# Predictions of a model fitted to DFT for materials that may not exist (not simulated directly)

Crystal; Symmetry; Method; Band strength A of the most intense IR absorption [km/mol]
Ba3In8PbF24 (barium indium lead fluoride); C2; ML-r2SCAN+rVV10 and r2SCAN; 917
LaTa3O9 (lanthanum tantalum oxide); Pnma; ML-r2SCAN; 2926
Sn3GeS4; Pm; ML-r2SCAN+rVV10 and r2SCAN; 1473
silver metaborate (AgBO2); P-1; ML-r2SCAN+rVV10 and r2SCAN; 1289
U(AsO4)Cl; Cmcm; ML-r2SCAN+U and HSE06; 1978
KHSeO3; P-1; ML-r2SCAN; 1790
Nb-Co-In-Cs compound Nb2Co2InCs; I-42d; ML-r2SCAN; 1317
Ni3In2(PO4)4; P21/c; ML-r2SCAN and HSE06; 2702